Predictions of a model fitted to DFT for possibly hypothetical materials:

Within ML-r²SCAN+U, orthorhombic V₂O₂(CrO₄) in P2₁2₁2₁, #19 is found to have a lead of parallel spins over the best other order of 6 meV per magnetic atom.
Within ML-DFT (r2SCAN), Nb2VW3 in P4/mmm is found to have a least unscreened plasma energy over polarisations of 6.98 eV.